Surrogate-model predictions

Compound, Symmetry, System, Theory, Result
wurtzite GaN, -, "nearest-neighbor pair of an extra, interstitial Co atom and Li substituting for Ga", ML-predicted HSE06, stabilization energy of the pair in Li_Ga(-1) + Co_i(+2) → Li_Ga–Co_i(+1) 3.21 eV
C-type Y2O3, -, single Al atom replacing Y immediately neighbouring C at a site normally held by O, ML-predicted HSE06, binding energy (positive if they attract) (Al_Y(0) + C_O(-2) → Al_Y–C_O(-2)) 0.78 eV
diamond, -, B_C-Cl_i complex, surrogate HSE06, energy released by the reaction B_C(-1) + Cl_i(0) → B_C–Cl_i(-1) 0.6 eV
wurtzite ZnO, -, complex of Mg in place of one Zn atom and a F atom at an interstitial site, ML-predicted HSE06, binding energy when E_F lies at the conduction band's bottom 0.3 eV
rhombohedral LaAlO3, -, Li_i interstitial next to interstitial nitrogen, surrogate HSE06, stabilization energy of the pair in Li_i(+1) + N_i(+3) → Li_i–N_i(+4) 0.02 eV
InGaZnO4, P2/m, "Al-on-Ga substitution immediately neighbouring the Fe_In substitutional defect, an ordered alloy", surrogate HSE06, E_B (neutral) -0.03 eV
c-In2O3, -, C substituting for O directly beside Be substituting for In, estimated HSE06, binding energy (positive if they attract) (Be_In(-1) + C_O(+4) → Be_In–C_O(+3)) 3.05 eV
monoclinic HfO2, -, Sr substituting for Hf next to Cu occupying one Hf site, surrogate HSE06, energy released by the reaction Cu_Hf(0) + Sr_Hf(0) → Cu_Hf–Sr_Hf(0) 1.51 eV
zinc-blende AlAs, -, substitutional Fe on the Al site paired with Ga substituting for Al at nearest-neighbour distance, surrogate HSE06, association energy for Fe_Al(+1) + Ga_Al(0) → Fe_Al–Ga_Al(+1) 0 eV
Ge-I, -, bismuth substituting for germanium next to a vacancy on the germanium site, surrogate HSE06, neutral complex dissociation energy 1.91 eV
cubic BN, -, Si-on-B substitution and Sc substituting for B on neighbouring sites, surrogate HSE06, binding energy (positive if they attract) (Sc_B(0) + Si_B(+1) → Sc_B–Si_B(+1)) -0.06 eV
rutile TiO2, P42/mnm, La on Ti's site next to S on O's site, ML-predicted HSE06, binding energy of the neutral pair 0.72 eV
c-BAs, -, Ta substituting for B paired with a Cu interstitial, estimated HSE06, E_B (neutral) 0.93 eV
wurtzite AlN, -, one Nb atom in place of a host Al atom directly beside the Sn_Al substitutional defect, estimated HSE06, pair binding energy for a Fermi level at mid-gap -0.64 eV
zinc-blende InP, F-43m, K interstitial next to interstitial Mn, surrogate HSE06, binding energy (positive if they attract) (between neutral defects) 0.16 eV
4H-SiC, P63mc, "Al on C's site next to vanadium (V, which isn't a vacancy) on Si's site", ML-HSE06, binding energy (positive if they attract) (Al_C(0) + vanadium_Si(0) → Al_C–vanadium_Si(0)) 1.46 eV